| crystal | space group | method | estimated VBM–CBM gap [eV] |
|---|---|---|---|
| C₁₄H₁₈InF₃O₄ | P1̄ | ML-r2SCAN+rVV10 | 3.88 |